Machine-learning estimates, not calculations

ML-r2SCAN+rVV10 predicts that LaPt$_2$ (100) [Fd$\bar{3}$m] on FePt (001) [P4/mmm] has a separation work of 3.76 J m-2. ML-r2SCAN+rVV10 predicts that PtGe$_2$ (010) [Pnnm] on ZrRh$_3$ (110) [Pm$\bar{3}$m] has a separation work of 3.7 J m-2. ML-r2SCAN+rVV10 predicts that Co$_2$Al$_9$ (001) [P2$_1$/c] on ErAs (100) [Fm$\bar{3}$m] has a separation work of 1.76 J m-2. ML-r2SCAN+rVV10 predicts that Zr$_3$Te (101) [I$\bar{4}$] on TmIn$_3$ (111) [Pm$\bar{3}$m] has a separation work of 2.11 J m-2. ML-r2SCAN+rVV10 gives Ta (110) [Im$\bar{3}$m] on TaGe$_2$ (10$\bar{1}$1) [P6$_2$22] a separation work of 4.09 J m-2. ML-r2SCAN+rVV10 gives Pnnm CuSe2(101) on P-4m2 HgCdTe2(112) [zincblende (110)] (remark: this method failed a lab check: work of separation) a separation work of 0.3 J m-2. ML-r2SCAN+rVV10 predicts that Cmcm ScSi(010) on Pnma CaH2(001) (remark: this method failed a lab check: work of separation) has a separation work of 1.18 J m-2. ML-r2SCAN+rVV10 gives Pd (111) [Fm$\bar{3}$m] on Co$_2$MnGa (111) [Fm$\bar{3}$m] a separation work of 4.48 J m-2. ML-r2SCAN+rVV10 predicts that LaNi$_2$ (110) [Fd$\bar{3}$m] on HfO$_2$ (110) [Pca2$_1$] (remark: this method failed a lab check: work of separation) has a separation work of 2.23 J m-2. ML-r2SCAN+rVV10 gives I4/mmm CsAuCl3(001) on Fd-3m C(100) a separation work of 0.2 J m-2. ML-r2SCAN+rVV10 predicts that K (110) [Im$\bar{3}$m] on CoAsS (100) [Pca2$_1$] (remark: this method failed a lab check: work of separation) has a separation work of 1 J m-2. ML-r2SCAN+rVV10 gives Cu$_2$ZnSiS$_4$ (010) [Pmn2$_1$] on Pr$_2$O$_2$Se (0001) [P$\bar{3}$m1] a separation work of 0.58 J m-2. ML-r2SCAN+rVV10 gives Cu$_2$S (100) [P4$_3$2$_1$2] on LiBr (100) [Fm$\bar{3}$m] a separation work of 0.33 J m-2. ML-r2SCAN+rVV10 gives SrTiO$_3$ (100) [Pm$\bar{3}$m] on SnO (001) [P4/nmm] a separation work of 0.51 J m-2. ML-r2SCAN+rVV10 predicts that Pnnm NiSb2(010) on P2/c InTaO4(110) (remark: this method failed a lab check: work of separation) has a separation work of 0.83 J m-2. ML-r2SCAN+rVV10 predicts that a film of Pb (111) on Ta$_2$C (0001) (remark: this method has passed no lab check, and failed one on pairs that react) has an ideal work of separation (W$_{sep}$) of 2.69 J m-2. ML-r2SCAN+rVV10 predicts that SrRuO$_3$ (100) [Pnma] on HoS (100) [Fm$\bar{3}$m] has a separation work of 2.47 J m-2. ML-r2SCAN+rVV10 gives MgCu$_2$ (110) [Fd$\bar{3}$m] on Ca$_4$Bi$_2$O (001) [I4/mmm] (remark: this method failed a lab check: work of separation) a separation work of 1.31 J m-2. ML-r2SCAN+rVV10 predicts that Fd-3m LaPt2(111) on Pm-3m CuAu3(111) has a separation work of 2.91 J m-2. ML-r2SCAN+rVV10 predicts that V$_3$B$_4$ (110) [Immm] on HfSe$_3$ (001) [P2$_1$/m] (remark: this method failed a lab check: work of separation) has a separation work of 1.1 J m-2. ML-r2SCAN+rVV10 gives P-3m1 Sb2Te(0001) on P63/mmc Mg(10-11) a separation work of 0.88 J m-2. ML-r2SCAN+rVV10 predicts that HfSi (001) [Pnma] on Ba$_3$SnO (111) [Pm$\bar{3}$m] has a separation work of 1.94 J m-2. ML-r2SCAN+rVV10 gives CaSnO$_3$ (01$\bar{1}$2) [R$\bar{3}$] on CsF (110) [Fm$\bar{3}$m] a separation work of 0.8 J m-2. ML-r2SCAN+rVV10 predicts that Pd$_2$B (101) [Pnnm] on AlF$_3$ (10$\bar{1}$1) [R$\bar{3}$c] (remark: this method failed a lab check: work of separation) has a separation work of 0.36 J m-2. ML-r2SCAN+rVV10 predicts that Cr$_3$C$_2$ (101) [Pnma] on NiMnSb (100) [F$\bar{4}$3m] has a separation work of 3.61 J m-2. ML-r2SCAN+rVV10 gives P63/mmc NiAs(10-10) on Pm-3m TmAu(110) a separation work of 2.64 J m-2. ML-r2SCAN+rVV10 predicts that V$_3$Sb (100) [Pm$\bar{3}$n] on NiSi (001) [Pnma] has a separation work of 3.52 J m-2. ML-r2SCAN+rVV10 predicts that Fm-3m Ir2P(111) on Pm-3n Mo3Ge(110) has a separation work of 4.54 J m-2. ML-r2SCAN+rVV10 gives Ni$_2$Si (101) [Pnma] on SmRh (111) [Pm$\bar{3}$m] a separation work of 3.47 J m-2. ML-r2SCAN+rVV10 gives Ti$_2$C (100) [Fd$\bar{3}$m] on TaNi$_3$ (010) [Pmmn] a separation work of 5.12 J m-2. ML-r2SCAN+rVV10 predicts that Hf$_5$Ge$_3$ (10$\bar{1}$0) [P6$_3$/mcm] on Zr$_3$Te (110) [I$\bar{4}$] has a separation work of 3.76 J m-2. ML-r2SCAN+rVV10 predicts that Hf$_2$Si (211) [I4/mcm] on Co$_2$FeAl (111) [Fm$\bar{3}$m] has a separation work of 4.54 J m-2.